Neural-network predictions for real and hypothetical materials.

| compound | functional | density [g/cm³] |
|---|---|---|
| amorphous Ge43Sb10Se47 | an ML model of a learned potential | 4.80 |
| amorphous Te0.34S0.66 | an ML model of a learned potential | 3.63 |